Approximate values: calculated results with some random noise added.

The table lists the approximate DFT-HSE06 highest transition-state energy among solute hops for migration of the As(P)–V(P) pair in zinc-blende gallium phosphide (F4̄3m, 1- charge state) as about 2.4 eV.
What does approximate DFT-r2SCAN give for the E(d = 2.52 Å) − E(nearest pair) for q = -1 (lowest found) of Be on C's site next to P on C's site in C (Fd-3m)? -0.32 eV.
The ΔE_m for 3D migration obtained with approximate DFT-HSE06 for S interstitial migration in diamond-cubic silicon (Fd3̄m, neutral charge state) is 1.41 eV.
For Y₅Ge₃ on top of InP(001) (remark: this method failed its lab check), approximate r2SCAN with HSE06 band edges gives the n-type barrier height as 0.08 eV.
